Learned estimates of DFT results (not first-principles results)

With ML-r²SCAN, we obtain for KScTiO4 (space group P-1) an elastic constant (C13) of 38 GPa. Calculations on nickel scandium tantalum oxide (Ni2ScTaO6) (space group No. 146) with ML-r²SCAN yield a largest longitudinal g of 38 mV m/N. Calculations on barium tantalum tungsten oxide (Ba2TaWO6) (space group No. 146) with ML-r2SCAN+U yield a hole mass (in the ab plane) of 1.85 m_e. With ML-r²SCAN, we obtain for rhombohedral dysprosium oxyfluoride an ionic permittivity of 9.1. Calculations on Al$_{8}$Mn$_{3}$Sr$_{3}$ (space group C2/m) with ML-r²SCAN yield a width of hyperbolic range of 0.000 eV. With ML-r²SCAN, we obtain for V$_{3}$Ni$_{5}$O$_{12}$F (space group P6$_{3}$/m) an electron mass (in the ab plane) of 12.1 m_e. Calculations on Mo$_{2}$Se$_{3}$O (space group P$\bar{6}$m2) with ML-r2SCAN+rVV10 and r2SCAN yield a largest shear thickness coupling k2 of 0.3 %. Calculations on TlRa16Ag15O24 (space group Cm) with ML-r2SCANh yield a density of 7.73 g/cm³. Calculations on BiLuSr$_{2}$O$_{5}$ (space group P2$_{1}$/c) with ML-r²SCAN yield an electron Frohlich coupling of 2.80. With ML-r²SCAN, we obtain for Zn$_{4}$Co$_{2}$Fe$_{3}$ (space group C2/m) a resistivity times mean free path along best axis of 10.2 ×10⁻¹⁶ Ω m². Calculations on Rh$_{2}$AgF$_{6}$ (space group P$\bar{1}$) with ML-r2SCAN+U yield a vibrational free energy (50 K) of 48.4 meV/atom. Calculations on Lu2Pd4Ge3As (space group Cmm2) with ML-r²SCAN yield a mean interband ε2 from 800 to 2500 nm of 34.0. With ML-r²SCAN, we obtain for Ni5CuAg6 (space group Cmmm) a resistivity times mean free path along best axis of 9.3 ×10⁻¹⁶ Ω m². Calculations on langasite-type NbAl$_{3}$Sr$_{3}$Si$_{2}$O$_{14}$ with ML-r²SCAN yield a largest shear thickness coupling k2 of 4.0 %. Calculations on amorphous TaSiAs (atomic ratio Ta:Si:As = 69:24:7) with ML-r2SCAN+rVV10 (remark: a learned potential made the glass) yield a mean bond length of 2.882 Å. Calculations on AlIr$_{2}$Sc (space group P4/mmm) with ML-r²SCAN yield a lowest plasma frequency of 2.57 eV.